Machine-learning estimates, not calculations

Within ML-HSE06, the 1NN complex of an extra O atom between lattice sites with interstitial K in α-Al2O3 is found to have a binding energy (positive if they attract) (Fermi level at mid-gap) of 1.05 eV. A complex of a single P atom replacing C and an interstitial H atom at nearest-neighbour separation in cubic diamond (C) was studied in surrogate HSE06, where its pair binding energy at total charge +1 equals -0.22 eV. Within estimated HSE06, germanium replacing a gallium atom paired with a Li_i interstitial in zinc-blende GaP is found to have a defect-pair binding energy for Ge_Ga(+1) + Li_i(+1) + 2 e⁻ → Ge_Ga–Li_i(0) of -0.04 eV. Within estimated HSE06, a nearest-neighbor pair of a hydrogen atom at an interstitial site and selenium substituting for oxygen in monoclinic HfO2 in P21/c (remark: shallow levels aren't counted) is found to have a transition level above valence band (+1/-1) of 4.04 eV. Co atom at an interstitial site [+3] in MgO (rock-salt) was studied in surrogate r2SCAN, where its migration barrier equals 1.01 eV. C on the Se sublattice paired with the P_Se substitutional defect at nearest-neighbour distance in 2H-WSe2 was studied in ML-predicted HSE06 (remark: shallow levels aren't counted), where its -1/-2 thermodynamic level (from VBM) equals 1.05 eV. A nearest-neighbor pair of Ga in place of one Zn atom and Fe on the In site in crystalline InGaZnO4, with Ga and Zn ordered in rows was studied in ML-estimated HSE06, where its energy lowering upon pairing, Fe_In(+1) + Ga_Zn(+1) → Fe_In–Ga_Zn(+2) equals -0.27 eV. Within ML-HSE06, F occupying one O site as a nearest neighbour of the Na_i defect in Si2N2O in Cmc21 is found to have a binding energy (positive if they attract) (between neutral defects) of 4.1 eV. Within surrogate HSE06, Ag on Zr's site next to C on Hf's site in HfZrO4 in Pc (an ordered alloy) is found to have a binding energy (attraction positive) for Ag_Zr(-3) + C_Hf(0) → Ag_Zr–C_Hf(-3) of 0.92 eV. Within estimated HSE06, a nearest-neighbor pair of a nitrogen atom at an interstitial site and boron substituting for carbon in 4H-SiC is found to have a binding energy with pair and constituents neutral of 2.21 eV. A complex of Sn replacing an Al atom and a Co atom at an interstitial site in wurtzite AlN was studied in surrogate HSE06 (remark: shallow levels aren't counted), where its transition level above valence band (-1/-2) equals 5.41 eV. Within ML-predicted HSE06, Al on Sn's site next to interstitial Cu in rutile SnO2 (remark: shallow levels aren't counted) is found to have a transition level above valence band (+2/+1) of 0.62 eV. Within surrogate HSE06, the Si_Ga-V_Ga pair in wurtzite GaN is found to have a binding energy (positive if they attract) (Si_Ga(+1) + v_Ga(-1) → Si_Ga–v_Ga(0)) of 0.89 eV. Within ML-HSE06, the nearest-neighbour pair of the La_Si substitutional defect and a vacant N site in beta-Si3N4 is found to have a binding energy for La_Si(-1) + v_N(-1) → La_Si–v_N(-2) of 1.78 eV. Within ML-estimated HSE06, substitutional Ti on the Al site in the first coordination shell of a single Al interstitial in zinc-blende AlAs (remark: shallow levels aren't counted) is found to have a depth of the +1/0 level below the CBM of 0.68 eV. Sn hopping via vacancies in GaSb in F-43m (zinc-blende, on Ga's site, paired with a vacancy of Ga, charge 0) was studied in ML-predicted HSE06, where its rate-limiting migration barrier equals 1.81 eV. An interstitial Mn atom adjacent to a single Nb atom replacing Zr in monoclinic ZrO2 was studied in surrogate HSE06, where its binding energy for all-neutral constituents equals 0.39 eV. Within ML-estimated HSE06, a Re_La substitution next to rhenium on the lanthanum site in A-type La2O3 is found to have a defect-pair binding energy for Re_La(-2) + Re_La(-2) → Re_La–Re_La(-4) of 1.14 eV. Within ML-estimated HSE06, W in place of one Mo atom beside an Al_Mo substitution in 2H-MoS2 in P63/mmc is found to have a binding energy (positive if they attract) (between neutral defects) of -0.12 eV. Within surrogate HSE06, Al on Ga's site next to interstitial Cl in β-Ga2O3 is found to have a fixed-charge binding energy (q = 0) of 0.15 eV. Within ML-HSE06, substitutional As on the O site in the first coordination shell of Nb substituting for Y in cubic Y2O3 in Ia-3 is found to have a binding energy (positive if they attract) (As_O(-1) + Nb_Y(+1) → As_O–Nb_Y(0)) of 1.27 eV. The 1NN complex of C substituting for Si with the Pd_Si substitutional defect in diamond cubic Si was studied in ML-HSE06 (remark: shallow levels aren't counted), where its 0/-1 level, VBM-referenced equals 0.95 eV. Within ML-estimated HSE06, the Si monovacancy as a nearest neighbour of a single Te atom replacing O in α-quartz SiO2 (remark: shallow levels aren't counted) is found to have a +1/0 charge-state transition energy above the VBM of 2.65 eV. Ta substituting for B next to a Co_i interstitial in cubic BN was studied in ML-HSE06, where its binding energy for Ta_B(+1) + Co_i(+1) → Ta_B–Co_i(+2) equals -0.06 eV.